Source of all values: a machine-learned model estimating the named method's output, not calculations or measurements. Some random noise has been added.

Here the work of separation for a film of Ir(111) on baddeleyite-type ZrO2(-111) with 1.1e15 atoms/cm² of P at the interface (remark: this method failed a lab check: a work of adhesion's change between two substrates) is given by ML-estimated r2SCAN+rVV10 as 0.79 J/m².
The ML-estimated r2SCAN+rVV10 result for the work of adhesion (energy per area to part the interface into relaxed surfaces, leaving the impurity where the energy is lower) of an interface holding Mg at a coverage of 0.85 ML between Ta(110) and TiO2-ended SrTiO3(001) (cubic perovskite structure) (remark: this method failed a lab check: a work of adhesion's change between two substrates) is 1.7 J/m2.
Our ML-estimated r2SCAN+rVV10 estimate of the relaxed work of separation for Pd(111) on tungsten carbide-type MoC(10-10) with 1.2e15 Al atoms per square centimetre where the two meet (remark: this method has passed no lab check, and failed one on pairs that react) is 5.2 J/m².
In this work, the separation energy per unit area (after relaxation, impurity kept on the side that minimizes the energy) for the Sc(0001)/MgAl2O4(001) (spinel structure) interface after the addition of 13.1 atoms/nm² of B (remark: this method failed a lab check: a work of adhesion's change between two substrates) at the ML-estimated r2SCAN+rVV10 level is 0.7 J/m2.
For a film of Pb(001) on TiO2-ended cubic perovskite-type SrTiO3(001) with Si at 3/4 monolayer coverage at the interface (remark: not checked against measurements), ML-estimated r2SCAN gives the relaxed separation work (lower of the values for leaving the impurity on the film or on the substrate) as about 0.4 J/m².
The ML-estimated r2SCAN value of the relaxed separation work for an overlayer of Be(0001) on Nb-ended NbB2(0001) (aluminium diboride structure) with B at 13.7 atoms per nm² at the buried interface (remark: not checked against measurements) is about 3.80 J/m2.
In ML-estimated r2SCAN+rVV10, the relaxed work of adhesion associated with an interface holding O at a dose of 5.7e14 cm^-2 between Al3Sc(111) and Al-ended Ta2AlC(0001) (211 MAX structure) (remark: this method has passed no lab check, and failed one on pairs that react) is 1.8 J/m2.
When Pt(111) in contact with HfO2(001) (baddeleyite structure) across an interface containing S at an areal density of 13.3 nm^-2 (remark: this method failed a lab check: a work of adhesion's change between two substrates) is treated with ML-estimated r2SCAN+rVV10, the separation energy per unit area (after relaxation, impurity kept on the side that minimizes the energy) is 0.6 J/m².
The table lists the ML-estimated r2SCAN work of separation after relaxation for Sn(100) on WB(110) (α-MoB structure) with C impurities at 5.4e14 cm⁻² between them (remark: not checked against measurements) as 1.08 J/m2.
The ML-estimated r2SCAN work of adhesion (energy per area to part the interface into relaxed surfaces, leaving the impurity where the energy is lower) for Al(111) deposited over an amount of H equivalent to 1/4 ML on Zr-ended ZrB2(0001) (aluminium diboride structure) (remark: not checked against measurements) is about 2.7 J/m².
